Estimated by a model fitted to DFT

1. CoAl(110) (Pm-3m)/ErAuSn(110) (F-43m) interface: estimated r2SCAN+rVV10 (remark: this method failed a lab check: work of separation) interfacial work of separation 2.87 J/m2
2. Pm-3m HfIr3(111) on P21 Te2O5(001): estimated r2SCAN+rVV10 (remark: this method failed a lab check: work of separation) interfacial work of separation 1.9 J/m2
3. TiSi2(111) (C54 type) with a K(110) overlayer: estimated r2SCAN+rVV10 (remark: this method has passed no lab check, and failed one on pairs that react) interfacial work of separation 1.02 J/m2
4. Ir(111) (Fm-3m)/W5Si3(100) (I4/mcm) interface: estimated r2SCAN+rVV10 interfacial work of separation 3.75 J/m2
5. In(110) (I4/mmm)/PbTi3O7(001) (P21/m) interface: estimated r2SCAN+rVV10 (remark: this method failed a lab check: work of separation) interfacial work of separation 0.6 J/m2
6. Hf2Si(001) (I4/mcm)/ErAs(100) (Fm-3m) interface: estimated r2SCAN+rVV10 interfacial work of separation 2.56 J/m2
7. W(111) (Im-3m)/Ca2AsI(10-11) (R-3m) interface: estimated r2SCAN+rVV10 (remark: this method failed a lab check: work of separation) interfacial work of separation 1.51 J/m2
8. Y2BiO2(103) (I4/mmm)/LuNbO4(010) (C2/c) interface: estimated r2SCAN+rVV10 (remark: this method failed a lab check: work of separation) interfacial work of separation 1 J/m2
9. Pmmn RuB2(001) on Cmcm V2B3(010): estimated r2SCAN+rVV10 interfacial work of separation 5.15 J/m2
10. Ti3AlN(100) (Pm-3m)/LaCuOS(001) (P4/nmm) interface: estimated r2SCAN+rVV10 (remark: this method failed a lab check: work of separation) interfacial work of separation 2.9 J/m2
11. HoTl(100) (Pm-3m)/LaTaO4(001) (P21/c) interface: estimated r2SCAN+rVV10 (remark: this method failed a lab check: work of separation) interfacial work of separation 1.81 J/m2
12. ZrMo2(111) (Fd-3m)/LiF(100) (Fm-3m) interface: estimated r2SCAN+rVV10 (remark: this method failed a lab check: work of separation) interfacial work of separation 0.65 J/m2
13. Bi(0001) on Y2Si2O7(111) (thortveitite structure): estimated r2SCAN+rVV10 (remark: this method failed a lab check: a work of adhesion's change between two substrates) interfacial work of separation 0.35 J/m2
14. Si-terminated 312 MAX-structured Ti3SiC2(0001) with a Ta(110) overlayer: estimated r2SCAN+rVV10 (remark: this method has passed no lab check, and failed one on pairs that react) interfacial work of separation 4.98 J/m2
15. Hf5Te4(110) (I4/m)/K2Se(110) (Fm-3m) interface: estimated r2SCAN+rVV10 (remark: this method failed a lab check: work of separation) interfacial work of separation 0.74 J/m2
16. rock salt-structured LiCl(001) with a Be(0001) overlayer: estimated r2SCAN+rVV10 (remark: this method failed a lab check: a work of adhesion's change between two substrates) interfacial work of separation 0.3 J/m2